Learned estimates of DFT results for possibly hypothetical materials (not simulated directly)

compound	symmetry	functional	r2SCAN Eg w/ SOC [eV]
NaCuAl2Se4	I-42m	ML-r2SCAN + SOC	1.48